Estimated by a model fitted to DFT

ditungsten carbide (111)/TaRu(101) stack | estimated r²SCAN+rVV10 | work of separation: 4.7 J m⁻²
tetragonal molybdenum dioxide (100)/YZn(110) stack | estimated r²SCAN+rVV10 | work of separation: 3 J m⁻²
Y2BiO2(101)/tin(110) stack | estimated r²SCAN+rVV10 | work of separation: 1 J m⁻²
PrMg(110)/MgPd(111) stack | estimated r²SCAN+rVV10 | work of separation: 2.4 J m⁻²
ruthenium dioxide (110)/strontium hydride (001) stack | estimated r²SCAN+rVV10 (remark: this method failed a lab check: work of separation) | work of separation: 2 J m⁻²
LiGa(111)/Gd2BiO2(103) stack | estimated r²SCAN+rVV10 | work of separation: 0.9 J m⁻²
tantalum iridium telluride (001)/tetragonal lead titanate (100) stack | estimated r²SCAN+rVV10 (remark: this method failed a lab check: work of separation) | work of separation: 0.4 J m⁻²
copper tungsten sulfide (001)/aluminum antimonide (100) stack | estimated r²SCAN+rVV10 | work of separation: 0.4 J m⁻²
platinum(110)/cesium lead chloride (100) stack | estimated r²SCAN+rVV10 (remark: this method failed a lab check: work of separation) | work of separation: 1.2 J m⁻²
Ti2AlN(0001)/Ga4GeO8(001) stack | estimated r²SCAN+rVV10 (remark: this method failed a lab check: work of separation) | work of separation: 4.2 J m⁻²
tantalum disilicide (10-11)/HoTl(111) stack | estimated r²SCAN+rVV10 | work of separation: 2.7 J m⁻²
Cu3Al(100)/hafnium ditelluride (0001) stack | estimated r²SCAN+rVV10 | work of separation: 0.8 J m⁻²
nickel monoboride (010)/silicon carbide (110) (F-43m) stack | estimated r²SCAN+rVV10 (remark: this method failed a lab check: work of separation) | work of separation: 2.9 J m⁻²
TiAlN2(001) [rock salt (100)]/chromium aluminum carbide (0001) stack | estimated r²SCAN+rVV10 | work of separation: 3.4 J m⁻²
Pnma Ca2Ge(001) on P63/m Si3N4(10-10) | estimated r²SCAN+rVV10 | work of separation: 2.8 J m⁻²
Fd-3m MgAl2O4(110) on P-43m Cu3TaSe4(110) | estimated r²SCAN+rVV10 | work of separation: 0.9 J m⁻²
P4/mmm FePd(101) on P63/mcm Zr5Al3C(0001) | estimated r²SCAN+rVV10 | work of separation: 3.5 J m⁻²
SrGeTeO6(0001)/zinc metagermanate (0001) stack | estimated r²SCAN+rVV10 | work of separation: 1.1 J m⁻²
osmium(0001)/B-terminated rhombohedral MoB2-type molybdenum diboride (0001) interface | estimated r²SCAN+rVV10 (remark: this method has passed no lab check, and failed one on pairs that react) | work of separation: 4.2 J m⁻²
NdPt2(111)/Te3SeO8(001) stack | estimated r²SCAN+rVV10 (remark: this method failed a lab check: work of separation) | work of separation: 2.9 J m⁻²
beryllium(10-10)/NbRu(101) stack | estimated r²SCAN+rVV10 | work of separation: 4.9 J m⁻²
thallium indium diselenide (110)/iron(II) fluoride (110) stack | estimated r²SCAN+rVV10 | work of separation: 0.8 J m⁻²
RuGa2(010)/cubic copper(I) iodide (111)B stack | estimated r²SCAN+rVV10 | work of separation: 0.8 J m⁻²
Pnma LaBO3(011) on P42/mnm FeF2(101) | estimated r²SCAN+rVV10 | work of separation: 0.8 J m⁻²
palladium monotelluride (0001)/dizirconium silicide (211) stack | estimated r²SCAN+rVV10 | work of separation: 3 J m⁻²
Co2FeAl(110)/rubidium auride oxide (110) stack | estimated r²SCAN+rVV10 (remark: this method failed a lab check: work of separation) | work of separation: 0.5 J m⁻²
magnesium diboride (10-11)/ruthenium monosilicide (100) stack | estimated r²SCAN+rVV10 (remark: this method failed a lab check: work of separation) | work of separation: 3 J m⁻²
thorium(111)/niobium-germanium(111) stack | estimated r²SCAN+rVV10 | work of separation: 3 J m⁻²
strontium(001)/N-terminated δ-MoN-type molybdenum mononitride (11−20) interface | estimated r²SCAN+rVV10 (remark: this method has passed no lab check, and failed one on pairs that react) | work of separation: 2.1 J m⁻²
chromium monoboride (111)/AlInN2(100) [wurtzite (11-20)] stack | estimated r²SCAN+rVV10 (remark: this method failed a lab check: work of separation) | work of separation: 2.4 J m⁻²
aluminum nitride (11-20)/cadmium diphosphide (010) stack | estimated r²SCAN+rVV10 | work of separation: 0.7 J m⁻²
lithium(100)/Nb21S8(100) stack | estimated r²SCAN+rVV10 | work of separation: 1.9 J m⁻²